Task: estimate the ML-HSE06 + spin-orbit coupling result for the AlAs1−xSbx (x = 0.75)/InxAl1−xSb (x = 0.625) interface on GaSb(110) (remark: this method failed a lab check).
Answer: valence band offset (AlAs0.25Sb0.75 relative to In0.625Al0.375Sb) -0.61 eV